Learned estimates of DFT results for real and hypothetical materials

Formula & Symmetry & Theory & Bulk modulus B [GPa] \\
\hline
SrCr₂ & #12 & ML-r²SCAN & 35 \\
Zr2RhZn & Pmma & ML-r²SCAN & 133 \\
FeGeZn₆ & #123 & ML-r²SCAN & 101 \\
Ba₂Zn₃Ga₄Al & #115 & ML-r²SCAN & 54 \\
LuTa & Pmmm & ML-r²SCAN & 91 \\
Mn₂Ru₃Ga & #141 & ML-r²SCAN & 210 \\
Hf₇In₃O₂ & #65 & ML-r²SCAN & 136 \\
NaLi₂BO₃ & #59 & ML-r²SCAN & 68 \\
La₃WO₆(BO₃) & #173 & ML-r²SCAN & 114 \\
Ba₃Ca₁₀MgCrCd₃ & #115 & ML-r²SCAN & 19 \\
AcCu2SiO7 & Pmc21 & ML-r²SCAN+U & 98 \\
Pd₅InTe & #123 & ML-r²SCAN & 139 \\
Zr2Nb3Ru & R-3m & ML-r²SCAN & 167 \\
InScTeO₆ & #12 & ML-r²SCAN & 162 \\
Mg₂In₅ & #139 & ML-r²SCAN & 46 \\
Ca₄As₂O & #139 & ML-r²SCAN & 62 \\